Rough figures, taken from calculations and perturbed at random.

The band offset CBM(film) − CBM(substrate) obtained with approximate r²SCAN+rVV10 with HSE06 band edges for orthorhombic HfGeTe4(010)/zinc-blende BN(110) is about -2.13 eV.
With exchange and correlation described by approximate r²SCAN+rVV10 with HSE06 band edges, the band offset CBM(film) − CBM(substrate) for half-Heusler HoNiSb(110)/cubic TbNiSb(110) (remark: 4f levels left out) is -0.19 eV.
For the band offset CBM(film) − CBM(substrate) of P-4m2 AlGaAs2(112) [zincblende (110)] on P-4m2 HgCdTe2(100) [zincblende (110)], approximate r²SCAN+rVV10 with HSE06 band edges yields about 1.32 eV.
We report the approximate r²SCAN+rVV10 with HSE06 band edges band offset CBM(film) − CBM(substrate) for tetragonal BaTiO3(110)/tetragonal ZnF2(100) as about -0.76 eV.
Our approximate r²SCAN+rVV10 with HSE06 band edges estimate of the band offset CBM(film) − CBM(substrate) for cubic ZnTe(110)/tetragonal MgF2(110) is -1.32 eV.
If approximate r²SCAN+rVV10 with HSE06 band edges is used for monoclinic As2S3(010)/cubic BaO(100), the resulting band offset CBM(film) − CBM(substrate) is -0.54 eV.
For tetragonal HgCdTe2(100) [zincblende (110)]/orthorhombic Ag2SiO3(010), the band offset CBM(film) − CBM(substrate) expected from approximate r²SCAN+rVV10 with HSE06 band edges is about -0.61 eV.
We consider antifluorite Be2C(111)/cubic CdTe(111)B, for which the approximate r²SCAN+rVV10 with HSE06 band edges band offset CBM(film) − CBM(substrate) is 0.98 eV.
The short answer is that the approximate r²SCAN+rVV10 with HSE06 band edges band offset CBM(film) − CBM(substrate) for ferroelectric orthorhombic HfO2(110)/orthorhombic ThS2(011) is 2.0 eV.
Our approximate r²SCAN+rVV10 with HSE06 band edges estimate of the band offset CBM(film) − CBM(substrate) for cubic BaZrO3(100)/orthorhombic MoO3(100) is about 3.55 eV.
